Machine-learning estimates, not calculations

| Formula | Symmetry | Case | Theory | Remark | Result |
|---|---|---|---|---|---|
| rhombohedral AlLaO3 | R-3c, rhombohedral | As_O-Ti_La complex | ML-predicted HSE06 | - | E_b (isolated defects minus complex) for (As_O–Ti_La)^{6+} formed from As_O^{5+} + Ti_La^{+} 0.88 eV |
| β-Si3N4 | P63/m, hexagonal | Sc_Si-Si_N complex | ML-HSE06 | shallow levels aren't counted | transition level ε(+/2+) measured from the VBM 1.77 eV |
| ZB GaAs | - | As_Ga-V_Ga complex | surrogate HSE06 | - | E_b (isolated defects minus complex) for (As_Ga–V_Ga)^{0} formed from As_Ga^{2+} + V_Ga^{2-} 1.36 eV |
| BN | F-43m, cubic | I_N-Na_B complex | ML-predicted HSE06 | shallow levels aren't counted | transition level ε(+/2+) measured down from the CBM 4.95 eV |
| α-Al2O3 | - | chlorine in an interstitial position complexed with vanadium in an interstitial position | estimated HSE06 | shallow levels aren't counted | transition level ε(3+/4+) measured from the VBM 1.59 eV |
| zinc-blende Si0.5Ge0.5 | - | B_Ge-Br_Si complex, alloy in an ordered configuration | surrogate HSE06 | - | E_b (isolated defects minus complex) for (B_Ge–Br_Si)^{0} formed from B_Ge^{-} + Br_Si^{+} 0.65 eV |
| rutile GeO2 | P42/mnm, tetragonal | In_i migration, charge state +3 | ML-predicted HSE06 | - | migration barrier 0.64 eV |
| alpha-Ge | - | B_Ge-Na_i complex | estimated HSE06 | - | E_b (isolated defects minus complex) for (B_Ge–Na_i)^{0} formed from B_Ge^{-} + Na_i^{+} 0.26 eV |
| tetragonal TiSrO3 | I4/mcm, tetragonal | N_i migration, charge state +1 | ML-r2SCAN | - | migration barrier 1.1 eV |
| 4H-SiC | P63mc, hexagonal | Y_i migration, charge state +1 | estimated r2SCAN | - | migration barrier 2.23 eV |
| wurtzite GaN | - | F_N-N_i complex | ML-estimated HSE06 | - | E_b (isolated defects minus complex) for (F_N–N_i)^{+} formed from F_N^{2+} + N_i^{-} 3.03 eV |
| InGaZnO4 | P2/m | interstitial Cr next to interstitial Zn, an ordered alloy | ML-estimated HSE06 | - | E_b (isolated defects minus complex) for neutral defects 0.82 eV |
| cubic Y2O3 | Ia-3, cubic | W_Y-V_O complex | estimated HSE06 | - | E_b (isolated defects minus complex) for (W_Y–V_O)^{3-} formed from W_Y^{2-} + V_O^{-} 1.62 eV |
| hexagonal La2O3 | P-3m1, trigonal | C_O-Sc_La complex | ML-predicted HSE06 | shallow levels aren't counted | transition level ε(-/0) measured from the VBM 3.36 eV |
| alpha-quartz SiO2 | P3221 | interstitial K next to interstitial O | surrogate HSE06 | shallow levels aren't counted | transition level ε(0/+) measured from the VBM 2.78 eV |
| monoclinic HfO2 | - | F_O-Mo_Hf complex | ML-estimated HSE06 | - | E_b (isolated defects minus complex) for neutral defects 1.34 eV |
| 2H-WS2 | P63/mmc | Se on S's site next to Zn on W's site | surrogate HSE06 | - | E_b (isolated defects minus complex) for (Se_S–Zn_W)^{3-} formed from Se_S^{0} + Zn_W^{3-} -0.01 eV |
| tetragonal ZrO2 | P42/nmc, tetragonal | Ti_i migration, charge state +4 | ML-r2SCAN | - | migration barrier 2.45 eV |
| zinc-blende GaP | F-43m, cubic | Sb_i migration, charge state +1 | surrogate HSE06 | - | migration barrier 0.92 eV |
| AlAs | F-43m | Ga migration by the interstitial mechanism, zinc-blende, charge -1 | surrogate HSE06 | - | migration barrier 1.07 eV |
| fluorite-type NiSi2 | Fm-3m, cubic | V_Si-mediated Te_Si diffusion | surrogate r2SCAN | - | migration barrier 1.97 eV |
| wurtzite AlN | - | V_Al-V_Al complex | surrogate HSE06 | - | E_b (isolated defects minus complex) for neutral defects 0.84 eV |
| rutile SnO2 | - | N_O-Ni_i complex | estimated HSE06 | - | E_b (isolated defects minus complex) for (N_O–Ni_i)^{3+} formed from N_O^{+} + Ni_i^{2+} 0.41 eV |
| c-In2O3 | - | Sn_In-N_i complex | estimated HSE06 | shallow levels aren't counted | transition level ε(+/2+) measured from the VBM 1.63 eV |
| zinc-blende ZnTe | F-43m, cubic | V_Zn-mediated Y_Zn diffusion, charge state -1 | ML-HSE06 | - | migration barrier 1.55 eV |
| zinc-blende ZnSe | F-43m, cubic | In_i migration, charge state +3 | ML-predicted r2SCAN | - | migration barrier 1.27 eV |
| zinc-blende InP | F-43m | As on In's site next to a vacancy of In | ML-predicted HSE06 | - | E_b (isolated defects minus complex) for (As_In–V_In)^{0} formed from As_In^{+} + V_In^{-} 1.37 eV |
| 2H-MoS2 | P63/mmc | Cl on S's site next to interstitial Cl | ML-predicted HSE06 | shallow levels aren't counted | transition level ε(-/0) measured from the VBM 1.37 eV |
| cubic diamond (C) | - | C_i-Li_i complex | ML-HSE06 | shallow levels aren't counted | transition level ε(-/0) measured from the VBM 3.43 eV |
| sinoite (Si2N2O) | - | F_N-Cu_i complex | estimated HSE06 | shallow levels aren't counted | transition level ε(3-/-) measured down from the CBM 0.24 eV |
| ordered Hf0.5Zr0.5O2 | Pc, monoclinic | Li_Hf-V_Zr complex, alloy in an ordered configuration | estimated HSE06 | - | E_b (isolated defects minus complex) for (Li_Hf–V_Zr)^{0} formed from Li_Hf^{0} + V_Zr^{0} 1.41 eV |
| rock-salt MgO | Fm-3m, cubic | V_Mg-mediated Sr_Mg diffusion, charge state -2 | ML-estimated HSE06 | - | migration barrier 2.49 eV |